# A fitted model's guesses for known or invented materials

Task: estimate the ML-DFT-r2SCAN result for the (110) surface of BaSnRuO5 (space group Pbam) (from the bulk band edges).
Answer: ionization energy 4.30 eV

Task: estimate the ML-DFT-HSE06 result for the SrP2O6 (010) surface (space group P2_1/c) (from the bulk band edges).
Answer: ionization energy 10.32 eV

Task: estimate the ML-DFT-r2SCAN result for the (101) surface of In2WO6 (space group P42/mnm) (from the bulk band edges).
Answer: ionization energy 7.12 eV

Task: estimate the ML-DFT-HSE06 result for the Ag3VSeO3 (11-20) surface (space group R3c) (from the bulk band edges).
Answer: ionization energy 5.79 eV

Q: What does ML-DFT-r2SCAN give for the CaPdF4 (112) surface (space group I4/mcm) (from the bulk band edges)?
A: The ionization energy is 6.76 eV.

Q: What does ML-r²SCAN+rVV10 give for the BaSc2S4 (001) surface (space group Pnma) (from the bulk band edges)?
A: The ionization energy is 5.66 eV.

Q: What does ML-DFT-HSE06 give for the (101) surface of Be4P2O (space group I4/mmm) (from the bulk band edges)?
A: The ionization energy is 4.89 eV.

Task: estimate the ML-DFT-HSE06 result for the Fe2Ga5Al (100) surface (space group P2_1) (from the bulk band edges).
Answer: ionization energy 4.69 eV